Properties predicted by machine learning:

glassy WBLiOx (W:B:Li = 54:38:8) / ML-r2SCAN with HSE06's shift (remark: a learned potential made the glass; this method failed a lab check) / estimated Tauc bandgap Eg 4.24 eV
glassy lanthanum yttrium aluminum oxide (La₀.₅₅Y₀.₂₈Al₀.₁₇O₁.₅) / ML-r2SCAN with HSE06's shift (remark: a learned potential made the glass; this method failed a lab check) / estimated Tauc bandgap Eg 5.23 eV